Estimated by a model fitted to DFT

Formula	Functional	Remark	Interfacial work of separation [J m⁻²]
HfS₃ (001) grown on MgF₂ (101)	ML-estimated r2SCAN+rVV10	-	0.2
NdZn (100) grown on MgSiAs₂ (001)	ML-estimated r2SCAN+rVV10	this method failed a lab check: work of separation	2.4
Pm-3m YPt3(110) on I4/mmm Bi2O2Se(103)	ML-estimated r2SCAN+rVV10	this method failed a lab check: work of separation	1.9
Ni₃Ge (100) grown on Lu (101̄0)	ML-estimated r2SCAN+rVV10	-	4.6